Task: estimate the ML-r2SCAN+rVV10 result for tetragonal ordered Ge0.25Si0.75C (space group I-42m).
Answer: formation enthalpy -0.2 eV/atom

Q: What does ML-r2SCAN give for triclinic Li2Ca2Si5O13 (space group P-1)?
A: The formation enthalpy is -3.1 eV/atom.

Task: estimate the ML-r2SCAN result for tetragonal La4CoCuSb2S12 (space group P-4m2).
Answer: formation enthalpy -1.4 eV/atom

Q: What does ML-r2SCAN give for orthorhombic Co2PtSi (space group Cmcm)?
A: The formation enthalpy is -0.3 eV/atom.

Task: estimate the ML-r2SCAN+U+rVV10 result for Ba2Ag2O5 (space group Pna21).
Answer: formation enthalpy -1.5 eV/atom

Task: estimate the ML-r2SCAN result for orthorhombic ErMo15C8 (space group Pnnm).
Answer: formation enthalpy -0.2 eV/atom

Q: What does ML-r2SCAN+rVV10 give for Ag2InSnSe4 (space group Fmm2)?
A: The formation enthalpy is -0.3 eV/atom.

Q: What does ML-r2SCAN give for tetragonal UCoAl5 (space group P4/mmm)?
A: The formation enthalpy is -0.4 eV/atom.

Q: What does ML-r2SCAN+U give for monoclinic VSe (space group Cm)?
A: The formation enthalpy is -0.9 eV/atom.

Task: estimate the ML-r2SCAN+U result for MgCo2V2O8 (space group C2/c).
Answer: formation enthalpy -2.2 eV/atom

Task: estimate the ML-r2SCAN result for orthorhombic Hf3Zr3CuO4 (space group Cmcm).
Answer: formation enthalpy -2.1 eV/atom

Q: What does ML-r2SCAN+rVV10 give for orthorhombic N6H10O (space group P2_12_12_1)?
A: The formation enthalpy is -0.3 eV/atom.